Within ML-r2SCAN, Ca and Mn on each other's sites in CaMn2P2 (I4/mmm) (charge: 0) is found to have a ΔE for site exchange of a nearby atom pair of 2.83 eV. The palladium–manganese anti-site defect pair in Pd₁₀Mn₃ (P6₃/mmc) (charge: 0) was studied in ML-r2SCAN, where its ΔE for site exchange of a nearby atom pair equals 0.20 eV. Within ML-r2SCAN, the magnesium–indium anti-site defect pair in In₁₃Mg₁₁ (Cmmm) (charge: 0) is found to have a ΔE for site exchange of a nearby atom pair of 0.06 eV. Si and Zn on each other's sites in RaZn2Si2O7 (Cmcm) (charge: 0) was studied in ML-r2SCAN, where its ΔE for site exchange of a nearby atom pair equals 2.40 eV. The scandium–calcium anti-site defect pair in Sc₇Ca₆O₁₆ (I4̄3d) (charge: 0) was studied in ML-r2SCAN, where its ΔE for site exchange of a nearby atom pair equals 0.73 eV. The phosphorus–indium anti-site defect pair in GaInHf₄P₂ (P6̄m2) (charge: 0) was studied in ML-r2SCAN, where its ΔE for site exchange of a nearby atom pair equals 1.91 eV. Within ML-r2SCAN, the lead–lanthanum anti-site defect pair in MnLa₂PbS₅ (I4/mcm) (charge: 0) is found to have a ΔE for site exchange of a nearby atom pair of 0.88 eV. The sulfur–selenium anti-site defect pair in Zn₅Se₄S (R3m) (charge: 0) was studied in ML-r2SCAN, where its ΔE for site exchange of a nearby atom pair equals -0.10 eV. Within ML-r2SCAN, the germanium–lithium anti-site defect pair in LiGeO₃ (R3̄) (charge: 0) is found to have a ΔE for site exchange of a nearby atom pair of 3.38 eV. Within ML-r²SCAN+rVV10, the vanadium–manganese anti-site defect pair in VMn₂Sb₃ (I4̄m2) (charge: 0) is found to have a ΔE for site exchange of a nearby atom pair of 0.43 eV. Within ML-r2SCAN, the cadmium–oxygen anti-site defect pair in CdCa₄O₅ (C2/m) (charge: 0) is found to have a ΔE for site exchange of a nearby atom pair of 9.58 eV. Within ML-r2SCAN, the aluminum–titanium anti-site defect pair in Al₅Ti (P6₃22) (charge: 0) is found to have a ΔE for site exchange of a nearby atom pair of 1.54 eV.